{"formula": "P6422 TaSi2(0001) on R-3m MgAl2Se4(0001)", "xc": "ML-r2SCAN+rVV10", "remark": "this method failed a lab check", "work of separation W_sep [J/m²]": 0.49}
{"formula": "R3̄m Bi₃Se₄(0001) on a P4/mmm TiAl(101) substrate", "xc": "ML-r2SCAN+rVV10", "remark": "this method failed a lab check", "work of separation W_sep [J/m²]": 2.13}
{"formula": "P3₁21 Se(101̄0) on an Immm Nb₃B₄(001) substrate, fit 4", "xc": "ML-r2SCAN+rVV10", "remark": "this method failed a lab check", "work of separation W_sep [J/m²]": 3.84}
{"formula": "P6̄2m Pt₂Ge(101̄0) on a Pm3̄m NdHg(110) substrate", "xc": "ML-r2SCAN+rVV10", "remark": "this method failed a lab check", "work of separation W_sep [J/m²]": 3.21}
{"formula": "P6̄m2 InSe(0001) on a F4̄3m InSb(110) substrate", "xc": "ML-r2SCAN+rVV10", "remark": "this method failed a lab check", "work of separation W_sep [J/m²]": 0.19}
{"formula": "Fm3̄m Rh(100) on a P4/mmm MnPt(110) substrate, fit 3", "xc": "ML-r2SCAN+rVV10", "remark": "this method failed a lab check", "work of separation W_sep [J/m²]": 4.64}
{"formula": "Fm3̄m LaTe(100) on a P4/ncc Sr₃SiO₅(101) substrate", "xc": "ML-r2SCAN+rVV10", "remark": "this method failed a lab check", "work of separation W_sep [J/m²]": 0.97}
{"formula": "I4/mmm Sr2TiO4(001) on Pnma GdScO3(001)", "xc": "ML-r2SCAN+rVV10", "remark": "this method failed a lab check", "work of separation W_sep [J/m²]": 1.27}
{"formula": "F4̄3m GaAs(110) on a Pa3̄ PtP₂(100) substrate", "xc": "ML-r2SCAN+rVV10", "remark": "this method failed a lab check", "work of separation W_sep [J/m²]": 1.47}
{"formula": "Pnma TiSi(210) on a P31c Si₃N₄(101̄0) substrate", "xc": "ML-r2SCAN+rVV10", "remark": "this method failed a lab check", "work of separation W_sep [J/m²]": 2.31}
{"formula": "I4/mmm TiAl₃(112) on a Pnnm InS(010) substrate", "xc": "ML-r2SCAN+rVV10", "remark": "this method failed a lab check", "work of separation W_sep [J/m²]": 1.83}
{"formula": "Pnma BaCO₃(001) on a P6₃/mmc WS₂(0001) substrate", "xc": "ML-r2SCAN+rVV10", "remark": "this method failed a lab check", "work of separation W_sep [J/m²]": 0.29}
{"formula": "P6₃/mmc Ti₂GaC(0001) on a Fd3̄m Si(100) substrate, fit 3", "xc": "ML-r2SCAN+rVV10", "remark": "this method failed a lab check", "work of separation W_sep [J/m²]": 3.88}
{"formula": "Pm-3m Ti3AlN(100) on P63mc BeO(11-20)", "xc": "ML-r2SCAN+rVV10", "remark": "this method failed a lab check", "work of separation W_sep [J/m²]": 1.26}
{"formula": "Fm3̄m PbSe(110) on a Fd3̄m Ge(111) substrate", "xc": "ML-r2SCAN+rVV10", "remark": "this method failed a lab check", "work of separation W_sep [J/m²]": 1.14}
{"formula": "P3̄m1 SrMg₂As₂(0001) on a Pnma BaSi₂O₅(100) substrate", "xc": "ML-r2SCAN+rVV10", "remark": "this method failed a lab check", "work of separation W_sep [J/m²]": 0.63}
{"formula": "Imm2 Cu₂GeTe₃(010) on a Pm3̄m BaSnO₃(100) substrate", "xc": "ML-r2SCAN+rVV10", "remark": "this method failed a lab check", "work of separation W_sep [J/m²]": 0.60}
{"formula": "Fd3̄m LuRh₂(100) on an I4̄ Cu₂ZnSnS₄(100) substrate", "xc": "ML-r2SCAN+rVV10", "remark": "this method failed a lab check", "work of separation W_sep [J/m²]": 2.86}
{"formula": "Fm3̄m KI(100) on a Pm3̄m YPt₃(100) substrate", "xc": "ML-r2SCAN+rVV10", "remark": "this method failed a lab check", "work of separation W_sep [J/m²]": 0.95}
{"formula": "Im3̄m Na(110) on a P4₂/mnm TaO₂(100) substrate", "xc": "ML-r2SCAN+rVV10", "remark": "this method failed a lab check", "work of separation W_sep [J/m²]": 0.95}
{"formula": "Fd3̄m PrPt₂(100) on an Im3̄m W(100) substrate, fit 3", "xc": "ML-r2SCAN+rVV10", "remark": "this method failed a lab check", "work of separation W_sep [J/m²]": 4.13}
{"formula": "Fm-3m TaN(100) on Fm-3m Co2FeGa(100)", "xc": "ML-r2SCAN+rVV10", "remark": "this method failed a lab check", "work of separation W_sep [J/m²]": 4.59}
{"formula": "Fm-3m Co(111) on Fm-3m ErSb(100)", "xc": "ML-r2SCAN+rVV10", "remark": "this method failed a lab check", "work of separation W_sep [J/m²]": 2.23}
{"formula": "P2₁/c Ba₃P₁₄(010) on a R3̄m GeSb₂Te₄(0001) substrate", "xc": "ML-r2SCAN+rVV10", "remark": "this method failed a lab check", "work of separation W_sep [J/m²]": 0.22}
{"formula": "P6₃/mmc Nb₂AlC(101̄0) on a P4₂/mnm MgTa₂O₆(100) substrate", "xc": "ML-r2SCAN+rVV10", "remark": "this method failed a lab check", "work of separation W_sep [J/m²]": 1.17}
{"formula": "Fm3̄m Li₂O(111) on an Immm CsO(010) substrate", "xc": "ML-r2SCAN+rVV10", "remark": "this method failed a lab check", "work of separation W_sep [J/m²]": 0.37}
{"formula": "Pm-3m BaZrO3(100) on I4/mmm Ca4P2O(001), fit 2", "xc": "ML-r2SCAN+rVV10", "remark": "this method failed a lab check", "work of separation W_sep [J/m²]": 1.39}
{"formula": "P4/mmm BaNb₄O₆(100) on a Fd3̄m C(100) substrate", "xc": "ML-r2SCAN+rVV10", "remark": "this method failed a lab check", "work of separation W_sep [J/m²]": 4.07}
{"formula": "I4/mmm Ba₄Sb₂O(001) on a Pnnm OsSb₂(110) substrate", "xc": "ML-r2SCAN+rVV10", "remark": "this method failed a lab check", "work of separation W_sep [J/m²]": 0.79}
{"formula": "P6₃/mmc C(0001) on a R3̄ MnTiO₃(101̄4) substrate", "xc": "ML-r2SCAN+rVV10", "remark": "this method failed a lab check", "work of separation W_sep [J/m²]": 0.37}
{"formula": "Cmcm VB(010) on a Fm3̄m VH₂(111) substrate", "xc": "ML-r2SCAN+rVV10", "remark": "this method failed a lab check", "work of separation W_sep [J/m²]": 4.02}
{"formula": "Pnma CaSnO₃(100) on a C2/c Ta₂O₅(111) substrate", "xc": "ML-r2SCAN+rVV10", "remark": "this method failed a lab check", "work of separation W_sep [J/m²]": 1.75}